formula  space group  functional  effective mass of electrons [m_e]
monoclinic InWO4F  No. 12  ML-DFT-r2SCAN  2.5
rhombohedral Ca3ScPF6  No. 166  ML-DFT-r2SCAN  2.4
LiF  P63mc  ML-r²SCAN+rVV10  0.7
triclinic LiAg7Cd4Si4Te8Se8  No. 1  ML-r²SCAN+rVV10  0.16
C6H6AgNO3S  P21/c  ML-r²SCAN+rVV10  4
Cs4KCuO2S  P4/mmm  ML-r²SCAN+rVV10  0.7
orthorhombic LaGd3O4Br4  No. 38  ML-r²SCAN+rVV10  8
monoclinic K2UI2Cl4  No. 12  ML-r²SCAN+U  20
cubic Rb2PbUO6  No. 225  ML-DFT-r2SCAN  6
SrP3O7  Pnma  ML-r²SCAN+U  5
K4AgBr5  I4/m  ML-r²SCAN+rVV10  0.4
monoclinic SnH4  No. 15  ML-r²SCAN+rVV10  0.7
orthorhombic Cs2MgF4  No. 62  ML-r²SCAN+rVV10  0.5
RbCrMn2Cl8  P-1  ML-r²SCAN+U+rVV10  8
cubic Nd2Ti2O5Se2  No. 215  ML-DFT-r2SCAN  1.4
tetragonal KIrAl2Te4  No. 97  ML-DFT-r2SCAN  0.5
rhombohedral PbBiFeHfO6  No. 146  ML-r²SCAN+U  11
rhombohedral LiCa3SbO6  No. 167  ML-DFT-r2SCAN  0.5
AlIn6HSe5S6  Cm  ML-DFT-r2SCAN  0.22
cubic RbAt  No. 225  ML-DFT-r2SCAN  0.3
monoclinic Tl4S3  No. 14  ML-r²SCAN+rVV10  0.4
orthorhombic PrEuTiO4  No. 56  ML-r²SCAN+U  1.3
monoclinic GaS2Br  No. 14  ML-r²SCAN+rVV10  1.3
triclinic C10H12Cl4CoN2  No. 2  ML-r²SCAN+rVV10  18
Ca2FeScO6  P21/c  ML-r²SCAN+U  1.1
Pb12H20Cl8N2Ni3O2  P-1  ML-r²SCAN+rVV10  1.6
orthorhombic BaSrMnS3  No. 62  ML-r²SCAN+rVV10  0.7
Rb3La2BiSe6  C2/m  ML-r²SCAN+rVV10  1.1
monoclinic Li7Mg5O12  No. 5  ML-r²SCAN+U  6
Li2SiS3  C2/m  ML-DFT-r2SCAN  0.6
monoclinic Ge3CuF9  No. 9  ML-r²SCAN+U  4
monoclinic Gd2Ge2O7  No. 12  ML-DFT-r2SCAN  0.5